{"compound": "rhombohedral MgLa2SnO6", "space_group": "R-3, no. 148", "method": "ML-r2SCAN meta-GGA", "elastic constant (C44) [GPa]": 73.8}
{"compound": "monoclinic PbGe(MoO4)2(111) slab", "space_group": "C2/c, no. 15", "method": "ML-r2SCAN meta-GGA", "filled surface states above valence top [eV]": 0.266}
{"compound": "tetragonal RaAlF5", "space_group": "I-42m, no. 121", "method": "ML-r2SCAN meta-GGA", "largest shear d [pC/N]": 17.5}
{"compound": "tetragonal RbKO", "space_group": "P-4, no. 81", "system": "calculated at 300 K", "method": "ML-r²SCAN+rVV10", "lattice thermal diffusivity [mm²/s]": 0.73}